Surrogate-model predictions

P4/mmm NbRu(111) on P-31c Ti3O(0001)
functional: ML-predicted r2SCAN+rVV10
work of separation: 5.07 J/m²

δ-NbN(100) on rhombohedral Al2O3(01-12)
functional: ML-predicted r2SCAN+rVV10
remark: this method failed a lab check: work of separation
work of separation: 1.17 J/m²

bcc Mo(111) on hexagonal YB2(11-20)
functional: ML-predicted r2SCAN+rVV10
work of separation: 3.69 J/m²

rock-salt TbTe(100) on cubic CdSe(100)
functional: ML-predicted r2SCAN+rVV10
remark: this method failed a lab check: work of separation
work of separation: 0.94 J/m²

monoclinic TiO(20-1) on tetragonal ZnSnP2(110)
functional: ML-predicted r2SCAN+rVV10
remark: this method failed a lab check: work of separation
work of separation: 1.89 J/m²

orthorhombic Ag2SiO3(011) on rhombohedral RbYS2(10-14)
functional: ML-predicted r2SCAN+rVV10
work of separation: 1.22 J/m²

Cmcm YSi(010) on Fdd2 Y3Ge5(001)
functional: ML-predicted r2SCAN+rVV10
work of separation: 2.05 J/m²

hexagonal Nb4AlC3(0001) on L12 ScRh3(100)
functional: ML-predicted r2SCAN+rVV10
work of separation: 5.76 J/m²